Surrogate-model predictions

P63/mmc Dy(10-11) on P63/mmc BN(0001)
functional: ML-predicted r2SCAN+rVV10
remark: this method failed a lab check: work of separation
work of separation: 0.8 J/m²